These calculated values have been blurred a little, so none is exact

* monoclinic HfO2, niobium-lutetium pair (Nb_Hf–Lu_Hf): approximate HSE06 E_bind (> 0 is attractive) for E_F at the CBM -0.08 eV